# Output of a DFT surrogate for materials that may not exist (not calculations)

Within ML-r²SCAN+rVV10, triclinic C$_8$H$_{24}$N$_4$P$_4$ (P$\bar{1}$, no. 2) is found to have an effective hole mass of 3.10 m_e.
Ti3Nb3Cd2Ni6Ge8 (R3m) was studied in ML-r2SCAN, where its plasma frequency equals 1.47 eV.
Within ML-r²SCAN+rVV10 with HSE06 band edges, monoclinic NbAs$_2$(001) on tetragonal CuGaS$_2$(101) (remark: this method failed a lab check) is found to have a Schottky barrier to the conduction band of 1.12 eV.
Within ML-HSE06 + spin-orbit coupling, the CdSe/CdSe$_{0.9375}$S$_{0.0625}$ heterojunction on InP(001) (remark: this method failed a lab check) is found to have a band offset CBM(CdS$_{0.0625}$Se$_{0.9375}$) − CBM(CdSe) of 0.00 eV.
cubic K$_3$TeF (Pm$\bar{3}$m, no. 221) was studied in ML-r²SCAN+rVV10, where its effective hole mass equals 1.15 m_e.
Sn replacing As (Sn$_{\mathrm{As}}$) in orthorhombic Ga$_5$As$_3$Se$_3$ (Pmm2, no. 25) (at the chemical potential limit most favorable to the defect) was studied in ML-r²SCAN with HSE06 band edges (remark: further charges may be stable), where its formation energy for E$_F$ in the middle of the band gap equals 0.83 eV.
Within ML-r2SCAN, orthorhombic Bi$_3$Te$_4$O$_{10}$Cl$_5$ (Imm2, no. 44) is found to have an optical dielectric constant of 4.92.
Within ML-r²SCAN+rVV10, KRbCa2Cl8 (P-3m1) is found to have a conduction-band effective mass of 4.9 m_e.
Within ML-HSE06, amorphous Ge-Sb (41 at.% Sb, balance Ge) (remark: a learned potential made the glass) is found to have an estimated bandgap without tail states of 1.34 eV.
Within ML-HSE06, the hexagonal La$_3$ZnInS$_7$(10$\bar{1}$0) surface (P6$_3$, no. 173) (from the bulk band edges) is found to have a valence band maximum below the vacuum level of 6.15 eV.
Within ML-r²SCAN+rVV10, Cmc21 Ge2ON2(100) on P-3m1 PdTe2(0001) (remark: this method failed a lab check) is found to have an ideal work of separation of 1.29 J m-2.
cubic CaO(100) covered by cubic Sr$_3$SnO(110) was studied in ML-r²SCAN+rVV10 (remark: this method failed a lab check), where its ideal work of separation equals 0.45 J m-2.
Within ML-r²SCAN+rVV10, Sn(100)/BAs(110) (remark: this method failed a lab check) is found to have an ideal work of separation of 1.08 J m-2.
Ca3RuPd2Mn3 (P-62m) was studied in ML-r2SCAN, where its estimated energy gap equals 0.00 eV.
Within ML-r2SCAN, tetragonal Be$_{10}$Si$_3$O$_{16}$ (P$\bar{4}$, no. 81) (remark: without LO-TO splitting) is found to have an ω$_{max}$(Γ) of 1050 cm^-1.
hexagonal KTiW$_6$Sb$_{14}$N$_{28}$ (P$\bar{6}$, no. 174) was studied in ML-r²SCAN+rVV10, where its estimated energy gap equals 0.00 eV.
Within ML-HSE06, monoclinic Sr$_6$Zr$_3$Mn$_3$ZnAg$_2$O$_{20}$ (C2/c, no. 15) is found to have a total (electronic + ionic) dielectric constant of 29.7.
Within ML-r2SCAN, orthorhombic Au$_3$Zn$_2$Ga$_3$ (Cmcm, no. 63) is found to have a formation energy from the elements of -0.15 eV/atom.
Within ML-r²SCAN+rVV10, TiN(001) on B2O3(01−11) (trigonal boria structure) (remark: this method failed a lab check) is found to have an ideal work of separation of 0.40 J m-2.
Within ML-HSE06, amorphous Se75Mg25 oxide (remark: a learned potential made the glass) is found to have an estimated energy gap including band tails of 4.39 eV.
trigonal KAs$_3$WO$_8$ (P31m, no. 157) was studied in ML-r2SCAN, where its electronic contribution to the dielectric constant from r2SCAN equals 3.43.
Within ML-r2SCAN, triclinic Tl$_4$Sn$_5$S$_{12}$ (P$\bar{1}$, no. 2) is found to have a formation energy from the elements of -0.52 eV/atom.
a-Al$_2$O$_3$ covered by largely disordered Ir$_3$La, with 7 interfacial O atoms per nm² was studied in ML-r2SCAN (remark: a learned potential made the glass; this method failed a lab check), where its effective workfunction Φ$_{eff}$ equals 4.44 eV.
Within ML-r²SCAN+U+rVV10, CsMnCl3 (P63/mmc) (at 300 K) is found to have a k$_L$ (no isotope scattering) of 1.06 W/mK.
orthorhombic Nb$_2$VP$_3$O$_{12}$ (Cmc2$_1$, no. 36) was studied in ML-r²SCAN+U, where its estimated energy gap equals 0.51 eV.
Within ML-r2SCAN, Te3Ru3C6O (Fmmm) is found to have a K$_0$ of 69 GPa.
Within ML-r²SCAN with HSE06 band edges, a TiB/AlN(0001) Schottky contact (remark: this method failed a lab check) is found to have a Schottky barrier to the conduction band of 2.92 eV.
Within ML-HSE06, triclinic Li$_5$Lu$_3$AlO$_7$F$_3$ (P$\bar{1}$, no. 2) is found to have an optical dielectric constant of 2.83.
Vanadium replacing Zr in rhombohedral ZrSnO$_3$ (R$\bar{3}$, no. 148) was studied in an ML model of the study of a defect (r²SCAN+rVV10, against HSE06's band edges) (remark: further charges may be stable), where its ΔE$_f$ of the defect at midgap under optimal growth conditions for its formation equals 0.06 eV.
Within ML-r2SCAN, triclinic Ti$_3$VW (P$\bar{1}$, no. 2) is found to have an estimated energy gap of 0.00 eV.
amorphous Ti44Sb5Se51 was studied in ML-r²SCAN+rVV10 (remark: a learned potential made the glass), where its elastic modulus equals 62 GPa.
Within ML-r²SCAN+D3, amorphous Sb15Ge16Se62Te7 (remark: a learned potential made the glass) is found to have a formation energy per atom (ΔE$_f$) of -0.15 eV/atom.